Surrogate-model predictions

According to estimated HSE06, Mg on Si's site next to P on O's site in quartz (SiO2) (P3221) has a binding energy (attraction positive) for Mg_Si(0) + P_O(+1) → Mg_Si–P_O(+1) of 6.07 eV. According to estimated HSE06, interstitial nickel beside sodium on the zirconium site in baddeleyite (ZrO2) has a binding energy (positive if they attract) (between neutral defects) of 5.68 eV. At the ML-predicted HSE06 level, an iron atom at an interstitial site beside yttrium on the hafnium site in polar orthorhombic HfO2 shows a fixed-charge binding energy (q = -3) of 0.03 eV. According to surrogate HSE06, Fe substituting for Ga in the first coordination shell of one Ta atom in place of a host Ga atom in β-Ga2O3 has a pair binding energy at total charge 0 of 0.66 eV. According to ML-HSE06, Ag on Ga's site next to Sr on Ga's site in wurtzite GaN has a binding energy of the +1 complex of 0.7 eV. According to estimated HSE06, an empty Si lattice site as a nearest neighbour of the Na interstitial in silicon has a defect-pair binding energy for v_Si(-1) + Na_i(+1) → v_Si–Na_i(0) of 1.02 eV. At the ML-estimated HSE06 level, the B_Cu-Ni_i complex in Cu2O (Pn-3m) shows a neutral binding energy of 0.64 eV. At the ML-HSE06 level, one Mo atom in place of a host Al atom as a nearest neighbour of Ba at a site normally held by Al in α-Al2O3 (R-3c) shows a binding energy (positive if they attract) (Ba_Al(-1) + Mo_Al(0) → Ba_Al–Mo_Al(-1)) of 0.29 eV. According to ML-estimated HSE06, Sn on Zn's site next to a vacancy of Zn in crystalline InGaZnO4, with Ga and Zn ordered in rows has a pair binding energy (Sn_Zn(+2) + v_Zn(-1) → Sn_Zn–v_Zn(+1)) of 1.28 eV. At the ML-HSE06 level, substitutional Cd on the Zn sublattice next to Ti on the Zn site in wurtzite ZnO shows a binding energy in the neutral charge state of 0.12 eV. According to ML-HSE06, a nearest-neighbor pair of a Na atom at an interstitial site and a C atom occupying a Si site in 4H-SiC has a fixed-charge binding energy (q = -1) of 0.67 eV. At the ML-HSE06 level, a complex of Nb at an Al site and Si at an Al site in wurtzite AlN shows a stabilization energy of the pair in Nb_Al(+1) + Si_Al(+1) → Nb_Al–Si_Al(+2) of -0.39 eV. According to estimated HSE06, In on the Si site beside Ca on the Si site in beta-Si3N4 has a binding energy (positive if they attract) (Ca_Si(+1) + In_Si(0) → Ca_Si–In_Si(+1)) of 0.65 eV. At the ML-estimated HSE06 level, one La atom in place of a host B atom directly beside a single Ni interstitial in cubic BN shows a binding energy of the pair in charge state -2 of 1.36 eV. At the ML-predicted HSE06 level, substitutional C on the As sublattice next to a Ni_Ga substitution in cubic GaAs shows a fixed-charge binding energy for C_As(-1) + Ni_Ga(0) → C_As–Ni_Ga(-1) of -0.11 eV. At the surrogate HSE06 level, the first-neighbour pair formed by an empty As lattice site and W at a site normally held by In in CuAu-I ordered InGaAs2 (an ordered alloy) shows a charge-conserving binding energy for W_In(+1) + v_As(+1) + e⁻ → W_In–v_As(+1) of 0.18 eV. According to ML-HSE06, an interstitial O atom with the In monovacancy as its nearest neighbour in bixbyite In2O3 has a charge-neutral pair binding energy of 1.52 eV.